Machine-learning estimates, not calculations

We ran ML-estimated r²SCAN+rVV10 on I4/mmm HfH2(101) on Pm-3m AuZn(111) and found that its work of separation W_sep is 2.04 J/m^2.

We ran ML-estimated r²SCAN+rVV10 on the Ta2O5 (100)/In (101) interface (remark: this method failed a lab check: a work of adhesion's change between two substrates) and found that its work of separation W_sep is 0.54 J/m^2.